At the ML-HSE06+SOC level, an In0.125Ga0.875As0.125Sb0.875/GaP heterostructure on GaAs(110) (remark: this method failed a lab check) shows a conduction band offset of the second layer with respect to the first layer of 0.32 eV.

At the ML-r2SCAN+rVV10 level, 64.7SiO2·17.6B2O3·17.6ZrO2 glass (remark: a learned potential made the glass) shows a mass density of 2.55 g/cm3.

According to ML-HSE06 hybrid DFT, Cs2Ce2SnSe6 (C2/m) has an estimated VBM–CBM gap of 1.24 eV.

According to ML-r2SCAN+rVV10, bilayer CrIrTe4 (remark: this method failed a lab check) has a work of separation of 0.560 J/m².

At the ML-r2SCAN+rVV10 level, PdSeO3 (palladium selenite) (P21/m) shows a me* of 2.00 m₀.

According to ML-HSE06 hybrid DFT, Be2ThGeN4 (C2/c) has an estimated VBM–CBM gap of 3.64 eV.

According to ML-r2SCAN+rVV10 with HSE06 band edges, P-6m2 MoP(10-11) on C2/m In2Si2O7(010) (remark: this method failed a lab check) has an electron injection barrier of 1.05 eV.

According to ML-r2SCAN meta-GGA, Ta63ReN64 (I4/mmm) has a formation energy from the elements of -1.08 eV atom⁻¹.